Estimated by a model fitted to DFT

At the ML-predicted HSE06 hybrid DFT level, the complex formed by a S atom occupying an O lattice site and a Mo atom occupying a La lattice site (SO–MoLa) in rhombohedral lanthanum aluminate shows an association energy for Mo_La^{••} + S_O^{×} → (Mo_La–S_O)^{••} (> 0 is attractive) of 0.76 eV.
According to estimated HSE06 hybrid DFT, Te on O's site next to interstitial Cr in α-quartz SiO2 [P3221] has an association energy for Te_O^{×} + Cr_i^{×} → (Te_O–Cr_i)^{×} (> 0 is attractive) of 0.92 eV.
At the estimated HSE06 hybrid DFT level, Ba on In's site next to Hf on In's site in InGaZnO4 [P2/m] (an ordered alloy) (remark: shallow levels aren't counted) shows a trap level Et − Ev (+/0) of 0.5 eV.
At the surrogate HSE06 hybrid DFT level, Cu on B's site next to In on B's site in h-BN shows an association energy for Cu_B^{×} + In_B^{×} → (Cu_B–In_B)^{×} (> 0 is attractive) of 0.99 eV.
According to ML-predicted HSE06 hybrid DFT, the complex formed by a P atom occupying an O lattice site and a Nb atom occupying an In lattice site (PO–NbIn) in cubic indium oxide has an association energy for Fermi level at the host's own trapped hole's level (> 0 is attractive) of -2.52 eV.
According to surrogate HSE06 hybrid DFT, the complex formed by Co in an interstitial position and a Re atom occupying a Ca lattice site (Co_i–Re_Ca) in cubic CaF2 (calcium fluoride) [Fm-3m] (remark: shallow levels aren't counted) has a donor ionization energy (+/0) of 2.77 eV.
According to surrogate HSE06 hybrid DFT, As on Si's site next to Zn on C's site in 4H-SiC [P63mc] has an association energy for neutral pair from neutral constituents (> 0 is attractive) of 3.26 eV.
According to estimated HSE06 hybrid DFT, the complex formed by a Ti atom occupying a Ga lattice site and a Mo atom occupying a Ga lattice site (TiGa–MoGa) in β-gallium oxide [C2/m] has an association energy for Mo_Ga^{•} + Ti_Ga^{•} → (Mo_Ga–Ti_Ga)^{••} (> 0 is attractive) of -0.32 eV.